Output of a DFT surrogate for real and hypothetical materials (not simulated directly).

Crystal  Method  Remark  ΔE_f [eV/atom]
amorphous 92SiO<sub>2</sub>·8TiO<sub>2</sub>  ML-r²SCAN  a learned potential made the glass  -2.93